| Compound | Space group | Method | Optical dielectric constant (real part, 633 nm) |
|---|---|---|---|
| WGeC2 | I-4m2 | ML-r²SCAN | 12.7 |
| Mg6AuIn | P4/mmm | ML-r²SCAN | -26.4 |
| Zn3Rh | P-3c1 | ML-r²SCAN | -3.6 |
| La4Ir8Sb7 | P21/m | ML-r²SCAN | 6.2 |
| MgPd5Ti2 | C2221 | ML-r²SCAN | 2.9 |
| GdLuB6Ru | Pmm2 | ML-r²SCAN | 9.3 |
| Zr2MnAl3Fe4Sn2 | P21/m | ML-r²SCAN | 2.0 |
| Ba4La8Ca | R-3m | ML-r²SCAN | -9.7 |
| Cu7Co | I4/mmm | ML-r²SCAN | -14.7 |
| HfIr4Al | F-43m | ML-r²SCAN | 10.4 |
| ZnGa6Ge2 | P-62m | ML-r²SCAN | -42.4 |
| Zr3Ru4Zn | P4/mmm | ML-r²SCAN | 9.3 |
| Nb4FeNi | P4/mcc | ML-r²SCAN | -5.3 |
| MnPdPt2 | I4/mmm | ML-r²SCAN | -8.4 |
| Hf2Zr8Cd6N3 | Fd-3m | ML-r²SCAN | 1.1 |
| Mo9Te11 | P63/m | ML-r²SCAN | 13.5 |